Estimated by a model fitted to DFT

a zircon-type HfSiO4(101)/tetragonal PdS(101) stack was studied in estimated r2SCAN+rVV10, where its work of separation equals 0.92 J/m². Within estimated r2SCAN+rVV10, Fd-3m Fe3O4(100) on Fd-3m MgRh2O4(100) (remark: this method failed a lab check: work of separation) is found to have a work of separation of 3.78 J/m². Within estimated r2SCAN+rVV10, Si2N2O(010) (sinoite structure) covered by NiAl(110) (remark: this method failed its lab check) is found to have a work of separation of 1.98 J/m². Within estimated r2SCAN+rVV10, a tetragonal Mo5Si3(100)/cubic AgSbF6(100) stack (remark: this method failed a lab check: work of separation) is found to have a work of separation of 2.32 J/m². Within estimated r2SCAN+rVV10, an orthorhombic Pd3Te2(010)/cubic CoSi2(110) stack is found to have a work of separation of 2.41 J/m². Within estimated r2SCAN+rVV10, Im-3m Cs(100) on Fd-3m ZnGa2O4(100) (remark: this method failed a lab check: work of separation) is found to have a work of separation of 1.58 J/m². Within estimated r2SCAN+rVV10, a hexagonal Ti(0001)/hexagonal Ti2InN(0001) stack is found to have a work of separation of 4.47 J/m². Within estimated r2SCAN+rVV10, a cubic YMg(110)/cubic GaP(100) stack (remark: this method failed a lab check: work of separation) is found to have a work of separation of 2.7 J/m². a hexagonal Ti2InN(0001)/tetragonal FePt(101) stack was studied in estimated r2SCAN+rVV10, where its work of separation equals 4.96 J/m². Within estimated r2SCAN+rVV10, Im-3m W(100) on Pnma YF3(010) (remark: this method failed a lab check: work of separation) is found to have a work of separation of 0.94 J/m². Within estimated r2SCAN+rVV10, a tetragonal Y2BiO2(001)/tetragonal CoSn2(110) stack is found to have a work of separation of 2.21 J/m². P6/mmm NbB2(10-11) on I-42d CuAlSe2(101) was studied in estimated r2SCAN+rVV10 (remark: this method failed a lab check: work of separation), where its work of separation equals 1.12 J/m². Nb2C(01−11) (anti-CdI2 structure) covered by Cd(0001) was studied in estimated r2SCAN+rVV10 (remark: this method has passed no lab check, and failed one on pairs that react), where its work of separation equals 2.08 J/m². a tetragonal YSi2(001)/hexagonal Nb4AlC3(0001) stack was studied in estimated r2SCAN+rVV10, where its work of separation equals 4.05 J/m². a β′-TaRu(101)/hexagonal NbN(10-12) stack was studied in estimated r2SCAN+rVV10, where its work of separation equals 4.28 J/m². Within estimated r2SCAN+rVV10, VSi-terminated V3Si(001) (A15 structure) covered by Os(0001) (remark: this method has passed no lab check, and failed one on pairs that react) is found to have a work of separation of 5.91 J/m². a cubic RbBr(100)/rhombohedral RbTmO2(0001) stack was studied in estimated r2SCAN+rVV10, where its work of separation equals 0.17 J/m². Within estimated r2SCAN+rVV10, a rhombohedral Pt3Te4(0001)/orthorhombic PtSi(100) stack is found to have a work of separation of 1.1 J/m². Within estimated r2SCAN+rVV10, Cmc21 Ge2ON2(110) on P21/m TiS3(001) is found to have a work of separation of 0.36 J/m². Within estimated r2SCAN+rVV10, a B20 PdGa(110)/Heusler Co2FeSi(110) stack is found to have a work of separation of 3.12 J/m². Within estimated r2SCAN+rVV10, an orthorhombic Sr2Ge(001)/rhombohedral MgTiO3(01-12) stack is found to have a work of separation of 1.05 J/m². a monoclinic SrGa4O7(001)/rhombohedral Ba2PCl(10-14) stack was studied in estimated r2SCAN+rVV10, where its work of separation equals 0.98 J/m². Within estimated r2SCAN+rVV10, a monoclinic NbSb2(20-1)/B2 YAg(110) stack is found to have a work of separation of 2.31 J/m². Within estimated r2SCAN+rVV10, a B2 HoRh(111)/cubic GaAs(111)A stack (remark: this method failed a lab check: work of separation) is found to have a work of separation of 2.58 J/m². Within estimated r2SCAN+rVV10, a fcc Ni(100)/cubic FeS2(100) stack (remark: this method failed a lab check: work of separation) is found to have a work of separation of 2.77 J/m². Within estimated r2SCAN+rVV10, a SiO2(001) [I-42d]/orthorhombic SiS2(010) stack is found to have a work of separation of 0.47 J/m². Within estimated r2SCAN+rVV10, OsO2(110) (rutile structure) covered by La(111) (remark: this method has passed no lab check, and failed one on pairs that react) is found to have a work of separation of 4.44 J/m². a cubic LaS(100)/hexagonal Sc5Si3(0001) stack was studied in estimated r2SCAN+rVV10, where its work of separation equals 1.48 J/m². P63/mmc Tc(0001) on P-3m1 CaO2H2(0001) was studied in estimated r2SCAN+rVV10 (remark: this method failed a lab check: work of separation), where its work of separation equals 0.47 J/m². Within estimated r2SCAN+rVV10, Pm-3m NbRh3(110) on P42/nmc Nb4O5(100) is found to have a work of separation of 4.18 J/m². a B2 VTc(111)/trigonal Ge2As2Te5(0001) stack was studied in estimated r2SCAN+rVV10 (remark: this method failed a lab check: work of separation), where its work of separation equals 2.53 J/m². Within estimated r2SCAN+rVV10, a trigonal Ta2C(10-10)/fergusonite GdNbO4(110) stack (remark: this method failed a lab check: work of separation) is found to have a work of separation of 2.23 J/m².